{"formula": "tetragonal Li6Cr3Be2Si6I6", "sg": "I4/mmm", "xc": "ML-r2SCAN", "formation energy [eV atom⁻¹]": -0.61}
{"formula": "monoclinic GaTaO4", "sg": "C2/m", "case": "oxygen vacancy (VO)", "xc": "ML-r2SCAN with HSE06 band edges", "remark": "further charges may be stable", "E(1+/0) - E_VBM [eV]": 3.79}
{"formula": "monoclinic Cs3U3SnCl3O11", "sg": "P2_1/m", "xc": "ML-r2SCAN", "remark": "without LO-TO splitting", "ω_max(Γ) [cm⁻¹]": 865}
{"formula": "amorphous SiO2/HfO2 interface modified by an oxide layer of 50 at.% Gd and 50 at.% Th on a cation basis", "xc": "ML-r2SCAN", "remark": "a learned potential made the glass; this method failed a lab check; the HfO2 is largely crystalline", "V_t shift [V]": -0.404}
{"formula": "tetragonal Sc6RuS4", "sg": "I-42d", "xc": "ML-r2SCAN", "predicted electronic band gap [eV]": 0.00}
{"formula": "Pt(100)/TiS3 monolayer contact", "xc": "ML-r2SCAN+rVV10 with HSE06 band edges", "remark": "this method failed a lab check", "electron injection barrier [eV]": 0.18}
{"formula": "NbCrPd", "sg": "Pnma", "xc": "ML-r2SCAN", "shear elastic modulus [GPa]": 65}
{"formula": "LiYSeS", "sg": "R3m", "case": "(01-12) surface", "xc": "ML-r2SCAN+rVV10", "surface energy γ [J/m2]": 0.65}
{"formula": "Y2Th7Cu7Rh5", "sg": "Fmmm", "xc": "ML-r2SCAN", "ħω_p (r²SCAN) [eV]": 2.79}
{"formula": "In3RhSi3", "sg": "Pnma", "case": "neutral In vacancy, In-rich", "xc": "ML-r2SCAN", "formation energy [eV]": 0.51}
{"formula": "amorphous SiO2/HfO2 with an oxide layer of 50% Ba and 50% Sn", "xc": "ML-r2SCAN", "remark": "a learned potential made the glass; this method failed a lab check; the HfO2 is largely crystalline", "V_t shift [V]": -0.796}
{"formula": "Fe(100)/MoSSe monolayer (S side down) contact", "xc": "ML-r2SCAN+rVV10 with HSE06 band edges", "remark": "this method failed a lab check", "electron injection barrier [eV]": 0.54}
{"formula": "tetragonal ScZrAsP", "sg": "P4/mmm", "case": "(101) face", "xc": "ML-r2SCAN", "surface energy γ [J/m2]": 1.35}
{"formula": "InAlP (In content 6.25%)/AlGaP (Al content 50%) on a (001) GaP substrate", "xc": "ML-HSE06 + spin-orbit coupling", "remark": "this method failed a lab check", "conduction band offset (Al0.5Ga0.5P relative to In0.0625Al0.9375P) [eV]": 0.28}
{"formula": "CaGa2Se4", "sg": "Fddd", "case": "Rb on Ca's site, in the growth that favours it most", "xc": "ML-r2SCAN with HSE06 band edges", "remark": "further charges may be stable", "midgap formation energy [eV]": 0.14}
{"formula": "cubic K6Ba2SrGaTe7", "sg": "I2_13", "xc": "ML-r2SCAN+rVV10", "formation energy [eV atom⁻¹]": -1.42}
{"formula": "tetragonal KInGeSe4", "sg": "I-4", "xc": "ML-r2SCAN+rVV10", "formation energy [eV atom⁻¹]": -0.75}
{"formula": "tetragonal La2Zn3Ga3Fe9", "sg": "P4_2/mnm", "xc": "ML-r2SCAN", "ω_p [eV]": 2.84}
{"formula": "orthorhombic TbSbO3", "sg": "Pnma", "xc": "ML-r2SCAN+U", "effective mass of holes [m₀]": 1.43}
{"formula": "monoclinic Ra2CuNbO6", "sg": "C2/m", "xc": "ML-r2SCAN", "m_e* [m₀]": 3.1}
{"formula": "ZrO2(110) [Fm-3m]/Dy2O3(110) [Ia-3]", "xc": "ML-r2SCAN+rVV10 with HSE06 band edges", "remark": "4f levels left out", "valence band offset (ZrO2 relative to Dy2O3) [eV]": 0.51}
{"formula": "monoclinic Sc2S3", "sg": "C2/m", "case": "zirconium incorporated on the scandium sublattice (ZrSc)", "xc": "ML-HSE06", "remark": "further charges may be stable", "E(1+/0) - E_VBM [eV]": 1.89}
{"formula": "orthorhombic Cu3Zn5", "sg": "Cmmm", "xc": "ML-r2SCAN", "ω_p [eV]": 9.10}
{"formula": "β-Bi2O3/β-AlIn0.25Ga0.75O3 on a (−201) β-Al0.5Ga1.5O3 substrate", "xc": "an ML model of a dielectric-dependent hybrid + spin-orbit coupling", "remark": "this method failed a lab check", "conduction band offset (β-AlIn0.25Ga0.75O3 relative to β-Bi2O3) [eV]": 1.45}
{"formula": "SrHf0.75Ge0.25O3/KTaO3 on a (001) SrTiO3 substrate", "xc": "an ML model of a dielectric-dependent hybrid + spin-orbit coupling", "remark": "this method failed a lab check", "valence band offset (SrHf0.75Ge0.25O3 relative to KTaO3) [eV]": -0.04}
{"formula": "GaPO4", "sg": "P2221", "case": "(010) surface, from the bulk band edges", "xc": "ML-HSE06", "valence band maximum below the vacuum level [eV]": 10.45}
{"formula": "ZnCo2O4", "sg": "P4122", "xc": "ML-r2SCAN", "bulk modulus B_0 [GPa]": 207}
{"formula": "orthorhombic Li4Sn3Te", "sg": "Pmm2", "xc": "ML-r2SCAN", "ω_p [eV]": 3.44}
{"formula": "amorphous germanium-silicon-sulfur (22 at.% Ge, 24 at.% Si and 54 at.% S)", "xc": "ML-r2SCAN+rVV10", "remark": "a learned potential made the glass", "modulus of elasticity [GPa]": 21.6}
{"formula": "cubic LaAs", "sg": "F-43m", "case": "vanadium incorporated on the lanthanum sublattice", "xc": "ML-r2SCAN+rVV10 with HSE06 band edges", "remark": "further charges may be stable", "E(0/1-) - E_VBM [eV]": 1.26}
{"formula": "Si(111) with a Lu5Si3 overlayer, with Se segregated at the interface", "xc": "ML-r2SCAN", "specific interfacial energy [J/m2]": 0.07}
{"formula": "BaNi", "sg": "Cmcm", "xc": "ML-r2SCAN", "ω_p [eV]": 2.09}